Values estimated by a neural network for known or invented materials (not simulated directly).

tetragonal BaLiO3 in P4/mbm | ML-r2SCAN+U | net magnetic moment μ: 0.06 Bohr magnetons per atom